compound  functional  electron injection barrier [eV]
Rh(111) on LaScO3(100) (orthorhombic perovskite structure)  ML-r2SCAN+rVV10 with HSE06 band edges  2.76